Rough figures, taken from calculations and perturbed at random.

For the binding energy (positive if they attract) (Fermi level at mid-gap) for the complex formed by an Al-for-Sn substitution and a Zn-for-Sn substitution in rutile stannic oxide (remark: the host may rearrange around Al_Sn–Zn_Sn(-1)), the approximate hybrid DFT (HSE06) value is about 0.49 eV.
Here the metastable transition level above valence band (+2/+1) for the complex formed by a Se-for-As substitution and interstitial H in zinc-blende gallium(III) arsenide (F4̄3m, No. 216) is given by approximate DFT (r2SCAN) as about 0.8 eV.
The table lists the approximate r2SCAN with hybrid band edges electron barrier for a-Nb₀.₈Hf₀.₂O₂.₄ deposited on GaN (remark: a learned potential made the glass; this method failed a lab check: barrier for electrons) as about 0.73 eV.
With exchange and correlation described by approximate DFT (r2SCAN), the segregation energy (from the interior of In0.25Ga0.75As) for Cu as an interstitial at the interface of In0.25Ga0.75As on GaAs(001) (1.56×10¹⁴ per cm²) is about 0.08 eV.
The predicted energy relative to the main interface site (in place of As, in the first atomic layer of GaAs) for the Al₀.₅Ga₀.₅As/GaAs(001) heterostructure with an interfacial As atom replaced by Se (1.56×10¹⁴ per cm²), using approximate hybrid DFT (HSE06), is about 0.0 eV.
Q: What is the approximate HSE06 + spin-orbit coupling electron barrier from the first layer into the second for the interface of Al₀.₂₅Ga₀.₇₅As with In₀.₄₃₇₅Al₀.₅₆₂₅P, pseudomorphic on GaAs(110)? A: about -0.31 eV.
When crystalline Hf₃TaC₄ on an a-Al₂O₃ substrate, interfacial oxygen 2 nm⁻² (remark: a learned potential made the glass) is treated with approximate DFT (r2SCAN), the unrelaxed work of separation is about 3.81 J/m².
